# Values estimated by a neural network for possibly hypothetical materials (not simulated directly)

With ML-DD-RSH-CAM, we obtain for S vacancy in SmScS3 [Ibca] (remark: further charges may be stable; 4f levels left out) a (0/−) acceptor level above the valence band of 2.89 eV.